# Properties predicted by machine learning (not simulated directly)

Pt2AlBa3 [Cmmm] / ML-r²SCAN / volume-normalised absorption cross-section of a small spherical particle in water over 700–1350 nm 8.6 μm²/μm³
Li2BaTe2 [P-3m1] / ML-r²SCAN / volume 32 Å³/atom